Task: estimate the ML-r2SCAN+D3 result for Se<sub>0.59</sub>As<sub>0.27</sub>Te<sub>0.1</sub>Ge<sub>0.04</sub> glass (remark: a learned potential made the glass).
Answer: E<sub>form</sub> 0.0 eV per atom

Task: estimate the ML-r2SCAN result for amorphous Ti44Al35Si21 oxide (remark: a learned potential made the glass).
Answer: predicted energy gap including band tails 3.0 eV

Q: What does ML-r2SCAN give for VNiFeRh (Pmmm)?
A: The Drude plasma frequency is 4.3 eV.

Task: estimate the ML-r2SCAN+rVV10 result for Cr(110) in contact with Y<sub>2</sub>SiO<sub>5</sub>(−111) (X2 oxyorthosilicate structure) (remark: this method failed a lab check).
Answer: work of separation 1.6 J/m2

Q: What does ML-r2SCAN give for Sc6InMo (Pmm2)?
A: The incompressibility is 70 GPa.

Q: What does ML-HSE06 with spin–orbit coupling give for the Al<sub>0.75</sub>Ga<sub>0.25</sub>Sb–Al<sub>0.6875</sub>Ga<sub>0.3125</sub>As<sub>0.4375</sub>Sb<sub>0.5625</sub> heterointerface, coherently strained to (001)-oriented Zn<sub>0.25</sub>Cd<sub>0.75</sub>Se (remark: this method failed a lab check)?
A: The E<sub>v</sub>(first layer) - E<sub>v</sub>(second layer) is 0.3 eV.

Task: estimate the ML-r2SCAN with HSE06's shift result for hafnium lutetium silicon oxynitride glass (Hf<sub>0.85</sub>Lu<sub>0.09</sub>Si<sub>0.06</sub>O<sub>1.571</sub>N<sub>0.256</sub>) (remark: a learned potential made the glass; this method failed a lab check).
Answer: predicted Tauc gap 4.2 eV

Q: What does ML-r2SCAN give for Pt<sub>8</sub>Hf<sub>12</sub>Se<sub>5</sub>O<sub>35</sub> (No. 8) (remark: without LO-TO splitting)?
A: The highest phonon wavenumber at q = 0 (without LO–TO splitting) is 756 1/cm.

Task: estimate the ML-r2SCAN result for Ti<sub>5</sub>Ge<sub>2</sub>C<sub>3</sub> (No. 166).
Answer: modulus of elasticity in shear 132 GPa

Q: What does ML-r2SCAN+rVV10 give for single-layer BiOCl in contact with IrO<sub>2</sub>(110)?
A: The work of adhesion W<sub>adh</sub> for rigid separation is 0.8 J/m2.

Task: estimate the ML-HSE06 with spin–orbit coupling result for Al0.8125Ga0.1875N/In0.125Al0.3125Ga0.5625N on GaN(0001) (remark: this method failed a lab check).
Answer: E<sub>v</sub>(first layer) - E<sub>v</sub>(second layer) -0.4 eV

Q: What does ML-r2SCAN give for Zn<sub>0.46</sub>W<sub>0.23</sub>Sn<sub>0.17</sub>Al<sub>0.14</sub>O<sub>1.7</sub> glass (remark: a learned potential made the glass)?
A: The total dielectric constant (electronic + ionic) is 13.